Estimates, from a fitted model

For each compound: ML-estimated highest zone-center phonon frequency [cm⁻¹]; ML-estimated atomic volume Ω [Å³]; ML-estimated room-temperature thermal conductivity [W/m·K]; ML-estimated Young's modulus [GPa]
Bi4 Ga3 O12 Y1 [#155], 745 14.23 1.3 100
Ga4 Si6 Zr3, 385 16.89 24 190
Au1 N1 Ti1, 655 13.26 14 190
Eu0.97Gd0.03PO4, 1023 11.81 5.6 150
CaMnPF, 370 16.83 4.6 90
F3 Rb1 [#62], 610 17.86 0.9 19
La1 Sn1 Ti1, 222 26.3 2.3 90
Ca2Fe0.776Ru0.194Te0.87O6, 746 11.68 3.4 190